# ML estimates for materials that may not exist (not calculations)

ZnSnN₂ (space group I4̄2d, No. 122), aluminum incorporated on the tin sublattice / ML-r²SCAN with HSE06 band edges (remark: further charges may be stable) / ε(0/1-) − Ev 0.04 eV
amorphous ZnO-Al₂O₃-SnO₂ (molar ratio 74.3:14.3:11.4) / ML-r2SCAN (remark: a learned potential made the glass) / static relative permittivity 11.8
Cu2MgSe2 (space group P-3m1), F on Se's site, in the growth that favours it most / ML-r²SCAN+rVV10 with HSE06 band edges (remark: further charges may be stable) / formation energy with the Fermi level at midgap 2.05 eV
Ca₃Y₃ScMg₂₂ (space group R3m, No. 160) / ML-PBEsol / shear modulus μ 21.3 GPa
GdNiBi (space group F-43m), temperature: 300 / ML-r2SCAN / isotope-pure κph at T = 300 K, averaged over directions (BTE, r2SCAN) 8.4 W m⁻¹ K⁻¹
CsHf₂InSiF₁₄ (space group P3̄1m, No. 162) / ML-r2SCAN / average electron effective mass 3.7 m₀
cubic TiC(100)/tetragonal Ba₂PbO₄(001) stack / ML-r²SCAN+rVV10 with HSE06 band edges (remark: this method failed a lab check) / Schottky barrier Φn -0.16 eV
interface of AlAs₁₋ₓPₓ (x = 0.1875) with In₀.₀₆₂₅Al₀.₅Ga₀.₄₃₇₅As₀.₈₁₂₅P₀.₁₈₇₅ on a (110) GaAs substrate / ML-HSE06 with spin–orbit coupling (remark: this method failed a lab check) / conduction band step from AlAs₀.₈₁₂₅P₀.₁₈₇₅ to In₀.₀₆₂₅Al₀.₅Ga₀.₄₃₇₅As₀.₈₁₂₅P₀.₁₈₇₅ 0.26 eV
MgZnSn₂As₄ (space group I4̄, No. 82), antimony incorporated on the tin sublattice / an ML model of the study of a defect (r²SCAN+rVV10, against HSE06's band edges) (remark: further charges may be stable) / ΔHf of the defect at EF = E_VBM + Eg/2 in its most favorable growth limit 0.57 eV
Zr2Y3Sn2 (space group C2/m) / ML-r2SCAN / unscreened plasma frequency 1.98 eV
Bi₂Mo₃O₁₂ (space group Pbcn, No. 60) / ML-r2SCAN / hole effective mass mh* 2.24 m₀
Nb(110)–Y₂SiO₅(001) (X2 oxyorthosilicate type) interface / ML-r²SCAN+rVV10 with HSE06 band edges / Schottky barrier Φn 2.40 eV
Sr₄CuSi₂WO₁₅ (space group P3̄1c, No. 163) / ML-r²SCAN+U / bulk modulus K 103 GPa
Li₂Sr₂Mg₂SiSe₃ (space group P3̄m1, No. 164) / ML-r2SCAN / ε_elec from r2SCAN 6.39
DyNiBi (space group F4̄3m, No. 216), hydrogen interstitial defect, in the growth that favours it most / ML-r²SCAN with HSE06 band edges (remark: further charges may be stable) / formation energy with the Fermi level at midgap 1.38 eV
β-Al1.5In0.5O3/β-Al0.5In0.25Ga1.25O3 on β-Al0.25In0.25Ga1.5O3(010) / an ML model of a dielectric-dependent hybrid with spin–orbit coupling (remark: this method failed a lab check) / conduction band step from β-Al₁.₅In₀.₅O₃ to β-Al₀.₅In₀.₂₅Ga₁.₂₅O₃ -0.58 eV
Tm3B5O12 (space group Pmna) / ML-r2SCAN / average electron effective mass 1.36 m₀
amorphous SrO-Y₂O₃ (molar ratio 93:7) / ML-r²SCAN+rVV10 (remark: a learned potential made the glass) / formation energy per atom -3.00 eV atom⁻¹
(331) Al₈As₇N surface (space group F4̄3m, No. 216) / ML-r2SCAN / surface formation energy 0.85 J m-2
CuCdGaTe₃ (space group Cm, No. 8), cadmium-on-copper antisite defect, in the growth that favours it most / ML-r²SCAN+rVV10 with HSE06 band edges (remark: further charges may be stable) / formation energy with the Fermi level at midgap 0.42 eV
amorphous Hf78Al14Ta8 oxynitride with 22% N / ML-r²SCAN+rVV10 (remark: a learned potential made the glass) / gravimetric density 9.05 g cm⁻³
Th3GaN (space group Pm-3m), (100) surface / ML-r²SCAN+rVV10 / surface formation energy 1.34 J m-2
Dy6NbIn2S6 (space group P63/mmc), In and Nb on each other's sites, charge: 0 / ML-r2SCAN / E_f (close antisite pair) 3.19 eV
Zr₂Ti₃Be₂C₂₇ (space group I4̄m2, No. 119) / ML-r2SCAN / resistivity ρ at 300 K 39.3 μΩ·cm